Learned estimates of DFT results (not simulated directly).

Calculations on the SrVO3/Si (110) interface with ML-r2SCAN with HSE06 band edges (remark: this method failed a lab check) yield an electron injection barrier of 0.48 eV.
Calculations on the HfPd3/diamond (110) interface with ML-r2SCAN with HSE06 band edges (remark: this method failed a lab check) yield an electron injection barrier of 4.23 eV.
Calculations on the Hf2Si/3C-SiC (110) interface with ML-r2SCAN with HSE06 band edges (remark: this method failed a lab check) yield an electron injection barrier of 0.49 eV.
With ML-r2SCAN with HSE06 band edges, we obtain for the Nb3Ir/GaN (0001) interface (remark: this method failed a lab check) an electron injection barrier of 0.65 eV.
With ML-r2SCAN with HSE06 band edges, we obtain for the Hf5Si3/Si (110) interface, with interfacial As (remark: this method failed a lab check) an electron injection barrier of 0.31 eV.
Calculations on the YIr/GaN (10-10) interface with ML-r2SCAN with HSE06 band edges (remark: this method failed a lab check) yield an electron injection barrier of 0.85 eV.
With ML-r2SCAN with HSE06 band edges, we obtain for the ScSn2/AlN (0001) interface (remark: this method failed a lab check) an electron injection barrier of 2.41 eV.
With ML-r2SCAN with HSE06 band edges, we obtain for IrGe on β-Ga2O3(-201) (remark: this method failed a lab check) an electron injection barrier of 0.55 eV.
Calculations on the Pt3Sn/3C-SiC (001) interface with ML-r2SCAN with HSE06 band edges (remark: this method failed a lab check) yield an electron injection barrier of 0.73 eV.
Calculations on the Zr3Ir/ZnTe (110) interface with ML-r2SCAN with HSE06 band edges (remark: this method failed a lab check) yield an electron injection barrier of 0.84 eV.
With ML-r2SCAN with HSE06 band edges, we obtain for ScNi on GaP(001) (remark: this method failed a lab check) an electron injection barrier of 0.86 eV.
With ML-r2SCAN with HSE06 band edges, we obtain for the CoSn2/ZnO (10-10) interface (remark: this method failed a lab check) an electron injection barrier of -0.02 eV.